Approximate values: calculated results with some random noise added.

Turning to a hexagonal CuAlO2(10-10)/orthorhombic RuP2(101) stack, the approximate r2SCAN+rVV10 with HSE06 band edges valence band discontinuity ΔEv (positive if higher in CuAlO2) amounts to -1.05 eV.
Q: What is the approximate r2SCAN+rVV10 with HSE06 band edges valence band discontinuity ΔEv (positive if higher in SrZrN2) for a rhombohedral SrZrN2(10-14)/tetragonal CuAlS2(101) stack? A: about 0.9 eV.
Checked the approximate r2SCAN+rVV10 with HSE06 band edges valence band discontinuity ΔEv (positive if higher in DyNiSb) for a cubic DyNiSb(100)/tetragonal LaOF(001) stack (remark: 4f levels left out) and got 4.5 eV.
In the approximate r2SCAN+rVV10 with HSE06 band edges description of a rhombohedral InSe(0001)/hexagonal BN(0001) stack, the valence band discontinuity ΔEv (positive if higher in InSe) is 1.61 eV.
The entry for an orthorhombic RuSb2(110)/tetragonal CdZnTe2(100) [zincblende (110)] stack records the approximate r2SCAN+rVV10 with HSE06 band edges valence band discontinuity ΔEv (positive if higher in RuSb2) as 0.35 eV.
The value we adopt for the approximate r2SCAN+rVV10 with HSE06 band edges valence band discontinuity ΔEv (positive if higher in AgAlSe2) of I-42d AgAlSe2(110) on P-3m1 ZrSe2(0001) is about -0.35 eV.
Property: valence band discontinuity ΔEv (positive if higher in HfO2); system: P42/nmc HfO2(100) on P21/c SrBiO3(10-1); approximate r2SCAN+rVV10 with HSE06 band edges value: -2.18 eV.
For the valence band discontinuity ΔEv (positive if higher in CaSnO3) for a rhombohedral CaSnO3(0001)/SiO2(101) [P41212] stack, the approximate r2SCAN+rVV10 with HSE06 band edges value is 2.99 eV.
The value we adopt for the approximate r2SCAN+rVV10 with HSE06 band edges valence band discontinuity ΔEv (positive if higher in ZrOS) of P213 ZrOS(110) on F-43m InSb(110) is -1.99 eV.
Applied to a tetragonal Cu2S(101)/cubic PbTiO3(100) stack, approximate r2SCAN+rVV10 with HSE06 band edges gives the valence band discontinuity ΔEv (positive if higher in Cu2S) as 1.0 eV.
System: a cubic SrS(100)/hexagonal CdSe(10-10) stack; functional: approximate r2SCAN+rVV10 with HSE06 band edges; valence band discontinuity ΔEv (positive if higher in SrS): -0.1 eV.
The entry for a tetragonal Si3Ge(112) [diamond structure (110)]/cubic HgF2(110) stack records the approximate r2SCAN+rVV10 with HSE06 band edges valence band discontinuity ΔEv (positive if higher in Si3Ge) as 2.3 eV.
With the approximate r2SCAN+rVV10 with HSE06 band edges functional, the valence band discontinuity ΔEv (positive if higher in ZnSiAs2) for a tetragonal ZnSiAs2(110)/orthorhombic Sb2S3(100) stack works out to about 1.15 eV.
Within the approximate r2SCAN+rVV10 with HSE06 band edges approximation, the valence band discontinuity ΔEv (positive if higher in CuCl) for F-43m CuCl(110) on P42/mnm MgF2(110) takes the value 5.57 eV.
Estimated valence band discontinuity ΔEv (positive if higher in BaTe3) for a tetragonal BaTe3(001)/tetragonal Cu2WS4(001) stack (approximate r2SCAN+rVV10 with HSE06 band edges): -0.6 eV.
